Estimated by a model fitted to DFT

Zr₃Al₃C₅ (0001) on PbSb₂O₆ (11-20) / ML-estimated r2SCAN+rVV10 (remark: this method failed a lab check: work of separation) / work of separation: 3.01 J/m2
HoMg (100) on Ca₂Ga₂O₅ (110) / ML-estimated r2SCAN+rVV10 (remark: this method failed a lab check: work of separation) / work of separation: 2.38 J/m2
Pm-3m SrMg(100) on I4/mcm Zr2Ni(101) / ML-estimated r2SCAN+rVV10 / work of separation: 2.17 J/m2
YGe (010) on TaB₂ (10-11) / ML-estimated r2SCAN+rVV10 / work of separation: 2.67 J/m2